Rough figures, taken from calculations and perturbed at random

wurtzite GaN, As atom occupying a N site next to a N_i interstitial by approximate HSE06 (remark: As_N–N_i(-1) is lower with its parts further apart) => charge transition level (0/-1) below the conduction band minimum 0.07 eV
corundum (Al2O3), nearest-neighbour pair of one Zn atom in place of a host Al atom and the Al vacancy by approximate HSE06 (remark: Zn_Al–v_Al can rearrange into a lower defect) => -2/-3 transition level relative to the CBM (downward) 5.47 eV
silicon, As-on-Si substitution and As substituting for Si on neighbouring sites by approximate HSE06 => +1/0 level below the conduction band minimum -0.06 eV
4H-SiC in P63mc, Al-on-Si substitution adjacent to the C monovacancy by approximate HSE06 => +1/0 level below the conduction band minimum 1.07 eV
Hf0.5Zr0.5O2 in hafnia's polar orthorhombic form, with Hf and Zr in alternate (001) planes, complex of Ti on the Hf site and Y replacing a Hf atom by approximate HSE06 => -2/-3 thermodynamic level below the CBM 0.96 eV
rutile SnO2 in P42/mnm, nearest-neighbor pair of substitutional Ga on the Sn sublattice and Ga substituting for Sn by approximate HSE06 => transition level below conduction band (0/-1) 2.16 eV